Output of a DFT surrogate for known or invented materials:

With ML-r²SCAN+rVV10, we obtain for amorphous In58Hf26Sn11Tc5 oxide (remark: a learned potential made the glass) a material density of 7.49 g/cm^3.
Calculations on amorphous Zn-W-Ge-Al-O (cation ratio Zn:W:Ge:Al = 42:25:23:10) with ML-r²SCAN+rVV10 (remark: a learned potential made the glass) yield a material density of 5.35 g/cm^3.